Output of a DFT surrogate for real and hypothetical materials (not calculations):

We ran ML-DFT (r2SCAN) on Zr$_3$Ir/Si(001) and found that its interfacial energy is -0.4 J m-2.